Estimates, from a fitted model

Columns: ML-estimated ΔH_f [eV/at.]; ML-estimated highest phonon frequency [cm⁻¹]; ML-estimated polycrystalline bulk modulus [GPa]
Ni2N6, 0.50 1768 78
ZrAl2.52Zn0.48 (Pm-3m, cubic), -0.55 336 100
PbI4 (lead(IV) iodide), -0.32 156 11
DyAgS2, -1.5 288 63
AlSiMo, -0.44 449 180
Eu1.12Sc0.88O3, -3.7 620 170
Na3Pd4 (R-3), -0.18 251 70
LaAlPd4, -0.9 293 130
Pt10Zr7, -1.1 220 190
LuPt, -1.2 132 130
Sc5Pt3, -1.1 264 120
NaAgTe (Pnma, orthorhombic), -0.60 164 33
K(CuTe)2, -0.49 187 34
LaSi11, -0.12 467 90
NaScMo3O8, -2.4 829 160
Na3FeRe3TeS12, -0.65 466 28
Eu2Sc3F13, -4.2 549 70
Ag0.91Sb0.09, -0.01 150 90
N3Si2, -1.1 1051 260
MnCrH2O5, -1.6 2373 44
TaIn3, 0.03 176 90
Se2C2, 0.64 1231 6.6
TbH3, -0.63 1524 90
ClCsF2O2, -1.1 926 11